ML estimates for materials that may not exist (not simulated directly)

formula & space group & system & functional & remark & result \\
\hline
InGe$_{3}$N$_{5}$ & Pm & - & ML-DFT-r2SCAN & - & estimated band gap 1.32 eV \\
Tc$_{3}$Si electrode on amorphous Al$_{2}$O$_{3}$, with 4.5 interfacial O atoms per nm² & - & - & ML-DFT-r2SCAN & a learned potential made the glass; this method failed a lab check & effective work function of the metal on the dielectric 4.98 eV \\
In$_{14}$Ac$_{12}$Ge$_{3}$Sb$_{8}$Se$_{43}$ & R3m & (01-15) slab & ML-DFT-r2SCAN & - & surface formation energy 0.38 J m-2 \\
amorphous P33Ga16Sb11Te40 & - & - & ML-DFT-r2SCAN & a learned potential made the glass & ε(0) 25.3 \\
Re3Lu on amorphous Al2O3 with 4.5 O/nm² between them & - & - & ML-DFT-r2SCAN & a learned potential made the glass; this method failed a lab check & effective work function of the metal on the dielectric 3.79 eV \\
crystalline TaZrC$_{2}$ electrode on amorphous Al$_{2}$O$_{3}$, with 2 interfacial O atoms per nm² & - & - & ML-DFT-r2SCAN & a learned potential made the glass & W$_{sep}$ (unrelaxed) 3.09 J m-2 \\
lithium pertechnetate & P2$_{1}$/c & - & ML-DFT-r2SCAN & - & r2SCAN electronic dielectric constant 2.96 \\
Sc$_{3}$AlN$_{2}$ & P6$_{3}$/mmc & - & ML-r²SCAN, quasi-harmonic to first order & - & r²SCAN orientation-averaged coefficient of linear thermal expansion at 300 K 8.6 10⁻⁶/K \\
Bi$_{5}$Sr$_{6}$SbAs & P-4m2 & - & ML-DFT-r2SCAN & - & ħω_p (r²SCAN) 3.09 eV \\
Pd$_{3}$SnNiIn$_{2}$Zn & Imma & - & ML-DFT-r2SCAN & - & free-carrier plasma frequency 5.95 eV \\
atacamite-type Cd$_{2}$O$_{3}$H$_{3}$Cl & - & 300 K & ML-r²SCAN+U & - & isotopically pure lattice thermal conductivity 2.64 W m-1 K-1 \\
Co$_{4}$Hf$_{4}$Ge$_{7}$ & I4/mmm & - & ML-DFT-r2SCAN & - & ΔE$_{f}$ -0.51 eV/atom \\
Cu$_{4}$MnScLa$_{3}$Ba$_{2}$S$_{11}$ & P-1 & - & ML-r²SCAN and HSE06 & - & ε$_{s}$ 18.3 \\
amorphous Ge$_{38}$Te$_{30}$Se$_{32}$ (at.%) & - & - & ML-r²SCAN+rVV10 & a learned potential made the glass & density 4.90 g/cm^3 \\
Te$_{2}$H$_{8}$Br$_{3}$CuZrO & P-1 & - & ML-r²SCAN+rVV10 & - & conduction-band effective mass 4.3 m_0 \\
amorphous Hf84Te9Ge7 oxide & - & - & ML-r²SCAN+rVV10 & a learned potential made the glass & ΔE$_{form}$ -3.35 eV/atom \\